Rough figures, taken from calculations and perturbed at random

At the approximate HSE06 level, the Y-on-Hf substitution and Zr occupying one Hf site side by side in polar orthorhombic HfO2 shows a binding energy of the neutral pair of -0.03 eV.

According to approximate HSE06, N on the O site paired with Si at an Al site in θ-Al2O3 has a binding energy at E_F = the valence band's top of -1.15 eV.

According to approximate HSE06, In at a site normally held by Ga paired with As occupying one N site at nearest-neighbour distance in wurtzite GaN has a binding energy (positive if they attract) (Fermi level at the valence band's top) of -0.24 eV.

According to approximate HSE06, a nearest-neighbor pair of gallium at a silicon site and boron substituting for carbon in 4H-SiC in P63mc has a defect-pair binding energy for B_C(0) + Ga_Si(-1) → B_C–Ga_Si(-1) of 0.07 eV.

At the approximate r2SCAN level, Zr_i with charge 0 in Si in Fd-3m (diamond-cubic, unpaired electrons: 2) (remark: At the lowest form or the saddle a carrier is only weakly bound, and spreads over much of the supercell) shows a migration barrier (in all three dimensions) of 2.6 eV.

According to approximate HSE06, a gallium atom occupying a hafnium site next to tungsten at a hafnium site in HfZrO4 in Pc (an ordered alloy) (remark: a level of Ga_Hf–W_Hf may be missing) has an energy gain upon Ga_Hf(-1) + W_Hf(0) → Ga_Hf–W_Hf(-1) of 0.05 eV.